Estimates, from a fitted model

# ML-estimated enthalpy of formation [eV/atom]; ML-estimated Young's modulus [GPa]; ML-estimated characteristic Debye temperature [K]; ML-estimated melting temperature [kelvins]
Mn6Sb4S9 (space group P1): -0.69 57 256 1169
Cl1 P1 Sr2: -1.91 56 268 1710
Co0.9Ru0.1As2.92: -0.26 220 416 1298
Ag9 Bi3 Cd4 S11 Se2: -0.34 43 177 1026
Br6 Rb2 Re1: -1.23 18 124 874
Cd1 Hf1: -0.13 120 235 1575
Hf1 O4 Se1: -2.36 90 300 1455
Rb2NaLaCl6: -2.44 23 190 980
Mg1 S4 W1: -0.86 49 241 1120
Fe1 Sb1: -0.08 140 315 1295
Ag2 Ge1 (space group Fd-3m): 0.07 66 211 830
Mg1 Mn1: 0.01 90 360 1210
I2 Pt1: -0.16 27 120 798
SrGa5: -0.34 73 286 873
N1 Rb1: -0.13 22 168 657
HfAl1.88Zn1.12: -0.43 190 411 1565
Ag2 Ga3 (space group Fm-3m): -0.03 53 205 577
Ca3Nb2O8: -3.21 140 473 1997
Eu2Ir2S7: -1.23 110 265 1596
Al4H4: -0.03 71 530 698
Br9 Cr1 Y2: -1.77 23 154 874
Y3Pt5: -1.06 170 256 2130
B10 Rh8: -0.33 290 519 1822
Ba4 C1 N4: -0.82 40 193 1169
Zr0.88Sc0.12O1.9615: -3.79 220 571 2373
H1 O5 V1 Zn2: -1.91 90 391 1119
Al1 Br3 H12 O6: -1.21 23 268 471
As1 Cs3 Se4 (space group I-42m): -1.00 14 116 867
Br1 Ga1 O1 (space group Pmmn): -1.71 53 240 1023
NClF4: -0.48 11 175 168
Ta1 Yb2 (space group P6_3/mmc): 0.07 55 154 1372
Cr7V6O24: -2.38 160 545 1852